ML-HSE predicts that a (010) slab of monoclinic Ba2In2SnTe2S5 [P2_1/m] (from the bulk band edges) has an IP of 5.6 eV.
ML-r²SCAN+rVV10 with HSE06 band edges predicts that F-43m cadmium selenide (110) covered by R-3m strontium nitride bromide (10-14) has a valence band step from CdSe to Sr2NBr of 0.4 eV.
ML-r²SCAN with HSE06 band edges predicts that a native Cd interstitial (Cd_{i}) in rhombohedral CdAl10O16 [R3m] (defect formation energy minimized over growth conditions) (remark: further charges may be stable) has a defect formation energy with E_F halfway between the VBM and CBM of 2.8 eV.
ML-DD-r²SCANH with spin-orbit coupling predicts that monoclinic SiScO2 [Pm] has an estimated band gap of 1.1 eV.